Neural-network predictions for real and hypothetical materials.

Within ML-r2SCAN+rVV10 and r2SCAN, ordered Cd$_{0.5}$Zn$_{0.5}$S (Pmc2$_1$) is found to have a largest thickness-shear coupling k² of 3.1 %.

Be$_2$Al$_6$Hg$_5$Te$_{12}$Se$_4$ (P6$_3$) was studied in ML-r2SCAN+rVV10 and PBEsol+U, where its largest thickness-shear coupling k² equals 0.8 %.